Estimates, from a fitted model

Columns: ML-estimated Debye temperature [K]; ML-estimated thermal conductivity κ [W/(m K)]; ML-estimated Young modulus [GPa]; ML-estimated volume per atom [Å³]
Al11 Pr4 S22 [C2/m, #12] is 339 1.3 76 21
Li0.9La0.1 is 257 26 13.8 24
NbAl1.64Cu0.36 is 492 21 244 15.6
P2 Rb1 Rh2 is 267 16 93 21
LaCrPO0.74F0.26 is 309 2.7 102 17.5
Mn0.95Fe0.05SbRh is 260 14 96 18.9
Bi2 Nb1 Ru1 Zr2 is 242 4.0 145 21
Co2Os2O7 is 450 8 211 10.3